Machine-learning estimates, not calculations

With ML-HSE06, we obtain for an empty Hf lattice site directly beside a single Mo atom replacing Hf in monoclinic HfO2 a stabilization energy of the pair in Mo_Hf(+1) + v_Hf(-4) → Mo_Hf–v_Hf(-3) of 1.35 eV. With surrogate HSE06, we obtain for the S_N substitutional defect in the first coordination shell of As occupying one N site in 2H-AlN a binding energy (positive if they attract) (As_N(0) + S_N(0) → As_N–S_N(0)) of 0.08 eV. Calculations on Si on C's site next to Sn on Si's site in 4H-SiC with ML-predicted HSE06 yield a binding energy for all-neutral constituents of -0.14 eV. With ML-predicted HSE06, we obtain for a nearest-neighbor pair of substitutional Ta on the Ga sublattice and Si substituting for Ga in wurtzite GaN (P63mc) a binding energy in the neutral charge state of 0.12 eV. Calculations on La on Hf's site next to S on O's site in HfZrO4 (Pc) (an ordered alloy) with ML-estimated HSE06 yield a fixed-charge binding energy (q = +1) of 0.73 eV. With estimated HSE06, we obtain for C on O's site next to interstitial Cu in alpha-Al2O3 (R-3c) a neutral binding energy of 5.65 eV. Calculations on Sn on Si's site next to interstitial vanadium (V, which isn't a vacancy) in diamond cubic Si (Fd-3m) with surrogate HSE06 yield a binding energy E_b (energy released on pairing) for neutral pair from neutral constituents of 0.12 eV. With ML-predicted HSE06, we obtain for the O-on-Zn substitution immediately neighbouring one N atom in an interstitial position in wurtzite ZnO (P63mc) a reaction energy gain for O_Zn(0) + N_i(0) → O_Zn–N_i(0) of 2.61 eV. Calculations on a nearest-neighbor pair of a Zn_B substitution and a F atom occupying a N site in hexagonal BN with estimated HSE06 yield a complex binding energy with E_F at the valence band's top of 2.44 eV. Calculations on O occupying one C site with substitutional Pt on the C site as its nearest neighbour in C (Fd-3m) with ML-predicted HSE06 yield a complex binding energy for total charge -2 of 4.38 eV. Calculations on substitutional Ti on the Zr site immediately neighbouring the Ni interstitial in monoclinic ZrO2 with ML-estimated HSE06 yield a pair binding energy at total charge +1 of 0.39 eV. Calculations on Sr substituting for In beside a Hf_In substitution in InGaZnO4 (P2/m) (an ordered alloy) with ML-estimated HSE06 yield a charge-conserving binding energy for Hf_In(+1) + Sr_In(0) → Hf_In–Sr_In(+1) of 0.24 eV. Calculations on the N_P-Si_P pair in zinc-blende InP with ML-predicted HSE06 yield a complex binding energy with E_F at the valence band's top of 0.08 eV. Calculations on a vacancy on the Ge sublattice next to a single Fe interstitial in rutile GeO2 with estimated HSE06 yield a binding energy of the complex formed via v_Ge(-2) + Fe_i(+2) → v_Ge–Fe_i(0) of 5.34 eV. Calculations on the F_O-Zr_La complex in hexagonal La2O3 (P-3m1) with surrogate HSE06 yield a binding energy, neutral complex from neutral partners of 0.58 eV. With ML-predicted HSE06, we obtain for the nearest-neighbour configuration of a single N atom replacing Sb and S substituting for Sb in zinc-blende GaSb a binding energy with the Fermi level at mid-gap of 0.08 eV. With ML-predicted HSE06, we obtain for the Se-on-N substitution in the first coordination shell of Hf substituting for Si in Si2N2O (Cmc21) a binding energy, neutral complex from neutral partners of 0.8 eV. Calculations on a single B atom replacing Ga as a nearest neighbour of the W_Ga substitutional defect in zinc-blende GaAs with ML-predicted HSE06 yield a binding energy (positive if they attract) (between neutral defects) of 0.06 eV. Calculations on the first-neighbour pair formed by the C-on-O substitution and substitutional Ca on the Si site in α-quartz SiO2 (P3221) with ML-HSE06 yield an energy gain upon C_O(0) + Ca_Si(-2) → C_O–Ca_Si(-2) of -0.07 eV. With ML-predicted HSE06, we obtain for the nearest-neighbour pair of the Ti_In substitutional defect and one N atom in place of a host O atom in bixbyite In2O3 a binding energy when E_F lies at the conduction band's bottom of 0.55 eV. With ML-estimated HSE06, we obtain for Li at a Si site paired with a vacant Si site in zinc-blende SiGe (F-43m) (an ordered alloy) a binding energy (positive if they attract) (Li_Si(0) + v_Si(0) → Li_Si–v_Si(0)) of 1.19 eV. Calculations on one Li atom in place of a host Sn atom next to the Li_i defect in rutile SnO2 with ML-HSE06 yield a neutral complex dissociation energy of 3.3 eV. With estimated HSE06, we obtain for the nearest-neighbour configuration of Sr occupying one La site and the Na_La substitutional defect in rhombohedral LaAlO3 an association energy for Na_La(0) + Sr_La(-1) → Na_La–Sr_La(-1) of 0.42 eV. Calculations on the W_Hf-Be_i pair in hafnon (HfSiO4) with estimated HSE06 yield a binding energy of the neutral pair of 1.45 eV. Calculations on a nearest-neighbor pair of a C_i interstitial and oxygen substituting for selenium in 2H-WSe2 (P63/mmc) with ML-estimated HSE06 yield a binding energy of the complex formed via O_Se(0) + C_i(-1) → O_Se–C_i(-1) of 0.55 eV.